- Hg₂ZnS₃ [Cmc2₁, orthorhombic], (110)-oriented surface, from the bulk band edges: ML-r2SCAN+rVV10 IP 5.87 eV
- LiMgAlSe₃ [Cc, monoclinic], (010)-oriented surface, from the bulk band edges: ML-r2SCAN+rVV10 IP 6.40 eV
- Na₂ZnTiO₄ [Pc, monoclinic], (010)-oriented surface, from the bulk band edges: ML-HSE06 IP 6.74 eV
- SrSi(PO₄)₂ [C2/m, monoclinic], (001)-oriented surface, from the bulk band edges: ML-r2SCAN IP 4.37 eV
- BeAl₂SnP₄ [I-4, tetragonal], (100)-oriented surface, from the bulk band edges: ML-HSE06 IP 5.89 eV
- Mn(SeO₄)₂ [C2/m, monoclinic], (111)-oriented surface, from the bulk band edges: ML-HSE06 IP 9.98 eV
- KLa₈AlTi₃Ta₈O₄₀ [P-1, triclinic], (011)-oriented surface, from the bulk band edges: ML-HSE06 IP 7.44 eV
- Sb₂Pt₃S₈ [Pbam, orthorhombic], (111)-oriented surface, from the bulk band edges: ML-r2SCAN IP 5.58 eV
- Nd₂Ti₃Cr₂W₆O₂₆ [Aea2, orthorhombic], (320)-oriented surface, from the bulk band edges: ML-r2SCAN+U (remark: 4f levels left out) IP 5.25 eV
- SiSF2 [Pnna], (101) surface, from the bulk band edges: ML-r2SCAN IP 7.84 eV
- potassium tetrafluoroaurate(III) [I4/mcm, tetragonal], (101)-oriented surface, from the bulk band edges: ML-r2SCAN IP 7.84 eV
- Ba2SeS [R-3m], (10-17) surface, from the bulk band edges: ML-r2SCAN+rVV10 IP 4.71 eV
- NaHSO4·H2O [Cc], (33-1) surface, from the bulk band edges: ML-HSE06 IP 8.71 eV
- BiRuO₄ [P2₁/c, monoclinic], (10-1)-oriented surface, from the bulk band edges: ML-r2SCAN IP 5.90 eV
- FePO4 [Cmcm], (110) surface, from the bulk band edges: ML-HSE06 IP 10.17 eV
- CsScSe2 [P63/mmc], (20-21) surface, from the bulk band edges: ML-HSE06 IP 4.40 eV
- Gd₅As₂O₁₂ [C2, monoclinic], (100)-oriented surface, from the bulk band edges: ML-HSE06 IP 4.08 eV
- BaTeF₆ [R-3, rhombohedral], (11-20)-oriented surface, from the bulk band edges: ML-r2SCAN IP 6.85 eV
- AgMgVO₄ [Pnma, orthorhombic], (100)-oriented surface, from the bulk band edges: ML-r2SCAN IP 5.62 eV
- AgMnF₄ [I4₁md, tetragonal], (116)-oriented surface, from the bulk band edges: ML-HSE06 IP 7.69 eV
- K2PtF6 [Cmcm], (010) surface, from the bulk band edges: ML-r2SCAN+U IP 6.26 eV
- diyttrium tritelluride [C2/m, monoclinic], (100)-oriented surface, from the bulk band edges: ML-r2SCAN IP 5.21 eV
- AgAl3As2S2 [P-4m2], (114) surface, from the bulk band edges: ML-HSE06 IP 5.93 eV
- Zn₄HfN₄ [P2/c, monoclinic], (121)-oriented surface, from the bulk band edges: ML-HSE06 IP 4.95 eV